- Ti-terminated CaTiO₃(010) covered by Au(111): ML-r2SCAN+rVV10 (remark: this method failed a lab check) work of separation (WoS) 0.81 J m-2
- OsB₂(210) covered by Ir(111): ML-r2SCAN+rVV10 (remark: this method failed a lab check) work of separation (WoS) 3.91 J m-2